Calculated results with some random noise added

HfZrO4 [Pc], interstitially diffusing Ti, q = +4, ordered ferroelectric by approximate r2SCAN (remark: The lowest form's or the saddle's largest moves, in the smaller cell and then in HSE06, add up to over 0.8 Å, so HSE06's value is less sure) → migration enthalpy (along [1 0 0]) 3 eV
baddeleyite-type HfO2, substitutional Y on the Hf site immediately neighbouring a single Mg atom replacing Hf by approximate HSE06 → binding energy (positive if they attract) (Mg_Hf(0) + Y_Hf(-1) → Mg_Hf–Y_Hf(-1)) 0.15 eV
4H-silicon carbide, substitutional F impurity at the C site paired with a substitutional vanadium impurity at the Si site by approximate HSE → pair binding energy (isolated defects minus complex) for neutral defects 2.3 eV